formula	space group	theory	electronic permittivity in HSE06
Ca2MgWO6 (calcium magnesium tungstate)	P21/c, No. 14	ML-HSE06, on the structure from r2SCAN+U	3.88